Calculated results with some random noise added

| Compound | Space group | System | Theory | (-/2-) double acceptor level above the valence band [eV] |
|---|---|---|---|---|
| HfZrO4 | Pc | W on Hf's site next to interstitial H, an ordered alloy | approximate DFT-HSE06 | 4.8 |